Estimated by a model fitted to DFT

Q: What does ML-HSE06 give for the F_As-Te_As complex in zinc-blende GaAs (F-43m) (remark: shallow levels aren't counted)?
A: The +1/-1 level below the conduction band minimum is 0.32 eV.

Task: estimate the surrogate HSE06 result for a complex of In at a Hf site and a Fe atom at an interstitial site in monoclinic HfO2 (remark: shallow levels aren't counted).
Answer: -2/-3 ionization level above the VBM 5.5 eV

Task: estimate the ML-predicted HSE06 result for the 1NN complex of Re occupying one In site with one Zr atom in place of a host In atom in bixbyite In2O3 (Ia-3).
Answer: binding energy, neutral complex from neutral partners -0.14 eV

Task: estimate the ML-predicted HSE06 result for Sr on Ga's site next to W on Ga's site in InGaZnO4 (P2/m) (an ordered alloy).
Answer: binding energy in the neutral charge state 2.67 eV